Estimated by a model fitted to DFT

polar orthorhombic HfO2, Li substituting for Hf in the first coordination shell of the W_Hf substitutional defect / surrogate HSE06 (remark: shallow levels aren't counted) / ε(+3/+2) above the valence band maximum 0.28 eV
In2O3 (Ia-3), interstitial Si diffusion, bixbyite, charge +2 / surrogate HSE06 / migration barrier 1.67 eV
4H-SiC, one C atom in place of a host Si atom adjacent to substitutional Ti on the Si site / ML-estimated HSE06 / binding energy of the pair in charge state -1 0.26 eV
sapphire (Al2O3), nearest-neighbour configuration of Li on the Al sublattice and a single C atom replacing O / estimated HSE06 / Fermi-level-dependent binding energy at the conduction band's bottom -1.49 eV
litharge-type SnO, W-on-Sn substitution immediately neighbouring the N_O substitutional defect / ML-estimated HSE06 / pair binding energy for a Fermi level at mid-gap 0.83 eV
crystalline InGaZnO4, with Ga and Zn ordered in rows, complex of Al replacing a Ga atom and Si substituting for O / ML-predicted HSE06 / pair binding energy for a Fermi level at the valence band's top 0.46 eV
wurtzite AlN, substitutional Mg on the Al site as a nearest neighbour of a single As atom replacing N / ML-estimated HSE06 / energy lowering upon pairing, As_N(+2) + Mg_Al(0) → As_N–Mg_Al(+2) 2.02 eV
wurtzite GaN (P63mc), nearest-neighbor pair of Mg in place of one Ga atom and a Lu atom occupying a Ga site / ML-predicted HSE06 (remark: shallow levels aren't counted) / ε(0/-1) referenced to the valence band edge 0.2 eV